Q: What does ML-DFT-r2SCAN give for Ti6GaGe2 [P-62m]?
A: The plasma energy ħω_p is 2.43 eV.

Q: What does ML-r²SCAN+rVV10 give for La5Sb2CsN [P4/mmm]?
A: The plasma energy ħω_p is 2.79 eV.

Q: What does ML-DFT-r2SCAN give for Y3Ni4Al4 [P-1]?
A: The plasma energy ħω_p is 3.04 eV.

Q: What does ML-DFT-r2SCAN give for Y2Ag2Pb [I4/mmm]?
A: The plasma energy ħω_p is 4.12 eV.

Q: What does ML-DFT-r2SCAN give for LuIn5Bi4Pt3 [C2/m]?
A: The plasma energy ħω_p is 3.61 eV.

Q: What does ML-DFT-r2SCAN give for YSiRhGe2 [I-4m2]?
A: The plasma energy ħω_p is 3.79 eV.

Task: estimate the ML-DFT-r2SCAN result for Nb2PdGa3 [P63/mmc].
Answer: plasma energy ħω_p 3.00 eV

Q: What does ML-DFT-r2SCAN give for Sc2IrP [Amm2]?
A: The plasma energy ħω_p is 2.62 eV.

Q: What does ML-DFT-r2SCAN give for Y2GeP8Pt3Rh4 [P-3m1]?
A: The plasma energy ħω_p is 3.46 eV.

Q: What does ML-DFT-r2SCAN give for Au6Hg5 [P63/mcm]?
A: The plasma energy ħω_p is 5.68 eV.

Task: estimate the ML-DFT-r2SCAN result for Sc2Mn4Mo5C4 [P-6m2].
Answer: plasma energy ħω_p 1.89 eV

Task: estimate the ML-DFT-r2SCAN result for HfVGa [I4/mmm].
Answer: plasma energy ħω_p 3.04 eV